## orthorhombic YBiGeO₅ in Pbca, O vacancy (Vac_{O}) diffusion, ion charge: -2, path: the easiest
ML-r2SCAN on a learned potential's paths results
migration barrier: 0.57 eV